Estimates from a network trained on simulations for real and hypothetical materials (not first-principles results).

1. AgAl3P2Se2 [P-4m2], Ag on Al's site, in the growth that favours it most: ML-r2SCAN with HSE06 band edges (remark: further charges may be stable) formation energy with Fermi level in mid gap 1.14 eV
2. Sr7Hf(BO3)6 [R-3], Zn on Hf's site, in the growth that favours it most: ML-r2SCAN with HSE06 band edges (remark: further charges may be stable) formation energy with Fermi level in mid gap -0.49 eV
3. monoclinic MoCu$_4$O$_5$ [P2$_1$, #4], vacant Mo site (Va$_\text{Mo}$): an ML model of the study of a defect (r2SCAN, against HSE06's band edges) (remark: further charges may be stable) defect's formation energy in mid-gap, under the growth that favours it 2.36 eV
4. tetragonal WSrO$_4$ [I4$_1$/a, #88], substitutional Nd on the Sr site (Nd$_\text{Sr}$), Δμ at the growth limit of lowest defect ΔH$_f$: ML-r2SCAN with HSE06 band edges (remark: further charges may be stable) formation energy with Fermi level in mid gap -1.16 eV
5. orthorhombic ordered Ba$_{0.5}$Ca$_{0.5}$Nb$_2$O$_6$ [Fmmm, #69], substitutional N on the O site (N$_\text{O}$), Δμ at the growth limit of lowest defect ΔH$_f$: ML-r2SCAN with HSE06 band edges (remark: further charges may be stable) formation energy with Fermi level in mid gap 2.37 eV
6. orthorhombic Ga$_2$CaO$_4$ [Pnma, #62], substitutional Be on the Ga site (Be$_\text{Ga}$): an ML model of the study of a defect (r2SCAN, against HSE06's band edges, with one trapped carrier's self-interaction removed) (remark: further charges may be stable) defect's formation energy in mid-gap, under the growth that favours it 1.49 eV
7. trigonal Mg$_2$SrTe$_2$ [P$\bar{3}$m1, #164], substitutional Li on the Mg site (Li$_\text{Mg}$), Δμ at the growth limit of lowest defect ΔH$_f$: ML-r2SCAN+rVV10 with HSE06 band edges (remark: further charges may be stable) formation energy with Fermi level in mid gap -0.10 eV
8. Ag2CdGeS4 [Pmn21], Zn on Cd's site, in the growth that favours it most: ML-r2SCAN with HSE06 band edges (remark: further charges may be stable) formation energy with Fermi level in mid gap 0.09 eV
9. orthorhombic ordered AgBiTe$_{1.5}$S$_{0.5}$ [Pnma, #62], vacant Te site (Va$_\text{Te}$), Δμ at the growth limit of lowest defect ΔH$_f$: ML-r2SCAN+rVV10 with HSE06 band edges (remark: further charges may be stable) formation energy with Fermi level in mid gap 1.27 eV
10. rhombohedral CaSiB$_2$O$_6$ [R$\bar{3}$, #148], substitutional Be on the B site (Be$_\text{B}$), Δμ at the growth limit of lowest defect ΔH$_f$: ML-r2SCAN with HSE06 band edges (remark: further charges may be stable) formation energy with Fermi level in mid gap 0.32 eV
11. tetragonal GaCuSe$_2$ [I$\bar{4}$2d, #122], substitutional In on the Cu site (In$_\text{Cu}$), Δμ at the growth limit of lowest defect ΔH$_f$: ML-r2SCAN with HSE06 band edges (remark: further charges may be stable) formation energy with Fermi level in mid gap 1.20 eV
12. orthorhombic AlSr$_3$As$_3$ [Cmce, #64], substitutional La on the Sr site (La$_\text{Sr}$), Δμ at the growth limit of lowest defect ΔH$_f$: ML-r2SCAN+rVV10 with HSE06 band edges (remark: further charges may be stable) formation energy with Fermi level in mid gap 0.25 eV
13. cubic Cs$_2$Se$_2$O$_5$ [I$\bar{4}$3m, #217], Cs self-interstitial (Cs$_\text{i}$), Δμ at the growth limit of lowest defect ΔH$_f$: ML-r2SCAN with HSE06 band edges (remark: further charges may be stable) formation energy with Fermi level in mid gap 1.72 eV
14. trigonal CdBeTe$_2$ [P3m1, #156], substitutional F on the Te site (F$_\text{Te}$), Δμ at the growth limit of lowest defect ΔH$_f$: ML-r2SCAN+rVV10 with HSE06 band edges (remark: further charges may be stable) formation energy with Fermi level in mid gap 1.77 eV
15. orthorhombic ordered SnTe$_{0.25}$Se$_{0.75}$ [Pmm2, #25], vacant Te site (Va$_\text{Te}$), Δμ at the growth limit of lowest defect ΔH$_f$: ML-r2SCAN+rVV10 with HSE06 band edges (remark: further charges may be stable) formation energy with Fermi level in mid gap 1.44 eV
16. orthorhombic V$_2$Bi$_{24}$O$_{41}$ [P222, #16], substitutional Zr on the vanadium site (Zr$_\text{V}$): an ML model of the study of a defect (r2SCAN, against HSE06's band edges) (remark: further charges may be stable) defect's formation energy in mid-gap, under the growth that favours it 1.03 eV
17. monoclinic ScSb$_7$Te$_{12}$ [C2/m, #12], substitutional O on the Sb site (O$_\text{Sb}$): an ML model of the study of a defect (r2SCAN+rVV10, against HSE06's band edges) (remark: further charges may be stable) defect's formation energy in mid-gap, under the growth that favours it 1.61 eV
18. tetragonal InZn$_2$AgS$_4$ [I$\bar{4}$2m, #121], Zn-on-Ag antisite defect (Zn$_\text{Ag}$), Δμ at the growth limit of lowest defect ΔH$_f$: ML-r2SCAN with HSE06 band edges (remark: further charges may be stable) formation energy with Fermi level in mid gap 0.05 eV
19. rhombohedral AgBS$_2$ [R3c, #161], substitutional Sb on the S site (Sb$_\text{S}$): an ML model of the study of a defect (r2SCAN+rVV10, against HSE06's band edges) (remark: further charges may be stable) defect's formation energy in mid-gap, under the growth that favours it 2.16 eV
20. BaTiF6 [R-3m], Co on F's site, in the growth that favours it most: ML-r2SCAN with HSE06 band edges (remark: further charges may be stable) formation energy with Fermi level in mid gap 0.70 eV
21. tetragonal MnHgMg$_2$S$_4$ [I$\bar{4}$c2, #120], vacant Mn site (Va$_\text{Mn}$), Δμ at the growth limit of lowest defect ΔH$_f$: ML-r2SCAN with HSE06 band edges (remark: further charges may be stable) formation energy with Fermi level in mid gap 1.90 eV
22. orthorhombic ordered Mg$_{0.5}$Zn$_{0.5}$S [Pna2$_1$, #33], Mg self-interstitial (Mg$_\text{i}$), Δμ at the growth limit of lowest defect ΔH$_f$: ML-r2SCAN+rVV10 with HSE06 band edges (remark: further charges may be stable) formation energy with Fermi level in mid gap 1.79 eV
23. cubic Si$_3$N$_4$ [Fd$\bar{3}$m, #227], substitutional Al on the Si site (Al$_\text{Si}$), Δμ at the growth limit of lowest defect ΔH$_f$: ML-r2SCAN with HSE06 band edges (remark: further charges may be stable) formation energy with Fermi level in mid gap 0.86 eV
24. monoclinic ordered BeGeSb$_{0.5}$As$_{1.5}$ [C2, #5], interstitial H atom (H$_\text{i}$): an ML model of the study of a defect (r2SCAN, against HSE06's band edges) (remark: further charges may be stable) defect's formation energy in mid-gap, under the growth that favours it 1.99 eV
25. monoclinic Bi$_2$Sr$_2$O$_2$Se$_3$ [C2/m, #12], substitutional Ta on the Se site (Ta$_\text{Se}$), Δμ at the growth limit of lowest defect ΔH$_f$: ML-r2SCAN with HSE06 band edges (remark: further charges may be stable) formation energy with Fermi level in mid gap 4.89 eV
26. orthorhombic Zr$_3$LaBa$_2$AsO$_8$ [Pmma, #51], interstitial H atom (H$_\text{i}$): an ML model of the study of a defect (r2SCAN, against HSE06's band edges) (remark: further charges may be stable) defect's formation energy in mid-gap, under the growth that favours it 1.09 eV
27. tetragonal SiS$_2$ [I$\bar{4}$2d, #122], substitutional B on the Si site (B$_\text{Si}$), Δμ at the growth limit of lowest defect ΔH$_f$: ML-r2SCAN with HSE06 band edges (remark: further charges may be stable) formation energy with Fermi level in mid gap 0.47 eV
28. orthorhombic Ca$_2$BiO$_6$As [Cmc2$_1$, #36], substitutional Y on the Ca site (Y$_\text{Ca}$), Δμ at the growth limit of lowest defect ΔH$_f$: ML-r2SCAN with HSE06 band edges (remark: further charges may be stable) formation energy with Fermi level in mid gap 0.34 eV
29. Ba2InSbO6 [Fm-3m], Y on Ba's site, in the growth that favours it most: ML-r2SCAN with HSE06 band edges (remark: further charges may be stable) formation energy with Fermi level in mid gap 0.27 eV
30. B3 MgTe, Te self-interstitial (Te$_\text{i}$), Δμ at the growth limit of lowest defect ΔH$_f$: ML-r2SCAN+rVV10 with HSE06 band edges (remark: further charges may be stable) formation energy with Fermi level in mid gap 1.72 eV
31. monoclinic Al$_2$GaAs$_3$ [Cc, #9], substitutional Si on the Ga site (Si$_\text{Ga}$), Δμ at the growth limit of lowest defect ΔH$_f$: ML-r2SCAN with HSE06 band edges (remark: further charges may be stable) formation energy with Fermi level in mid gap 0.43 eV
32. monoclinic SnCdAg$_2$SeS$_3$ [Cm, #8], substitutional Sr on the Ag site (Sr$_\text{Ag}$), Δμ at the growth limit of lowest defect ΔH$_f$: ML-r2SCAN+rVV10 with HSE06 band edges (remark: further charges may be stable) formation energy with Fermi level in mid gap 1.14 eV